Estimated by a model fitted to DFT

compound  functional  remark  ideal work of separation [J m⁻²]
Os(10-10) deposited on Ti₂O(01-11)  estimated r²SCAN+rVV10  -  5.1
AgIn₅Se₈(001) deposited on Ba₃In₂O₆(001)  estimated r²SCAN+rVV10  -  0.5
V₅Si₃(101) deposited on W₅Si₃(101)  estimated r²SCAN+rVV10  -  5
Pnma Fe3C(010) on Fd-3m YNi2(110)  estimated r²SCAN+rVV10  -  4
Pd₂₀Te₇(01-12) deposited on CaS(100)  estimated r²SCAN+rVV10  this method failed a lab check: work of separation  0.9
Fm-3m Rh2P(110) on P63/mmc Ti(10-11)  estimated r²SCAN+rVV10  -  4.6
Cmcm YGe3(010) on Pm-3m PrCd(110)  estimated r²SCAN+rVV10  -  2.2
TmIn₃(111) deposited on In(110)  estimated r²SCAN+rVV10  -  1.3
Mg(10-11) deposited on Ag₃Sn(001)  estimated r²SCAN+rVV10  -  1.6
Ta₂Te₃(20-1) deposited on NaF(100)  estimated r²SCAN+rVV10  this method failed a lab check: work of separation  0.3
ZrH₂(101) deposited on trigonal SiO₂(10-10)  estimated r²SCAN+rVV10  this method failed a lab check: work of separation  2.5
P63/mmc Ru(10-10) on Fdd2 Y3Ge5(001)  estimated r²SCAN+rVV10  -  4